| formula | symmetry | theory | remark | result |
|---|---|---|---|---|
| CsPrSe2 | R-3m | ML-r2SCAN+rVV10 | - | shear modulus of elasticity 22 GPa |
| Pm-3m BaMoO3(100) on Pnma LaScO3(100) | - | ML-r2SCAN+rVV10 with HSE06 band edges | this method failed a lab check | n-type Schottky barrier height 2.3 eV |
| Pr(ClO3)3·2H2O | P2_12_12_1 | ML-r2SCAN+rVV10 | - | effective mass of holes 14 m0 |
| Ni2PdF6 | P-31m | ML-r2SCAN+U+rVV10 | without LO-TO splitting | highest-frequency Γ mode without LO–TO splitting 480 cm-1 |
| GaAs/ZnS0.25Se0.75 heterojunction, pseudomorphic on In0.1875Ga0.8125P(110) | - | ML-HSE06 with spin–orbit coupling | this method failed a lab check | conduction band offset of the second layer with respect to the first layer 0.0 eV |
| amorphous Zr46Cu25B17Ti12 oxide | - | ML-r2SCAN with HSE06's shift | a learned potential made the glass; this method failed a lab check | predicted Tauc gap 4.2 eV |
| Ag2PbTe3 | P-3m1 | ML-r2SCAN+rVV10 | - | predicted E_gap 0.0 eV |
| glassy hafnium aluminum oxide (Hf0.56Al0.44O1.78) | - | ML-r2SCAN+rVV10 | a learned potential made the glass | formation energy -3.5 eV atom⁻¹ |